Compound, Symmetry, Theory, Result
Li2BeSiS4, I-4, ML-r²SCAN+rVV10, hole mass 1.0 m_e
Ag2GeTe3O12, C2/m, ML-r2SCAN, hole mass 4 m_e
CoMnCr2F8, Pmm2, ML-r²SCAN+U, hole mass 15 m_e
B3S3Br3, P2_1/c, ML-r²SCAN+rVV10, hole mass 3.0 m_e
RbNaZnS2, C2/c, ML-r²SCAN+rVV10, hole mass 1.8 m_e
NaBN2H6, P2_1/c, ML-r2SCAN, hole mass 7 m_e
SnSiS3, R-3, "ML-r²SCAN, averaged at 300 K, over all directions", mean hole mass 0.7 mₑ
RbLuSe2, R-3m, ML-r²SCAN+rVV10, hole mass 0.7 m_e
Zr3O5(O2), Immm, ML-r2SCAN, hole mass 1.9 m_e
Y2Mo3O12, C2/c, ML-r2SCAN, hole mass 7 m_e
Cs2NaYBr6, Fm-3m, ML-r²SCAN+rVV10, hole mass 1.8 m_e
Al2Cr3Co3Pd2O16, P2/m, ML-r²SCAN+U, hole mass 6 m_e
Y3NiGaS7, P6_3, ML-r2SCAN, hole mass 2.6 m_e
BaLi2CeSn3S10, I4/mmm, ML-r2SCAN, hole mass 1.4 m_e
K2Pa(PO4)2, P-3, ML-r2SCAN, hole mass 48 m_e
N19H16F4P, P-1, ML-r²SCAN+rVV10, hole mass 13 m_e